ML estimates for known or invented materials (not calculations).

ML-DFT-r2SCAN gives tetragonal Al2GeS(101) [P4/mmm] a surface energy σ of 0.50 J/m².
ML-r2SCAN+rVV10 predicts that triclinic Sr4ScBi7O16 [P1] has an εs of 21.7.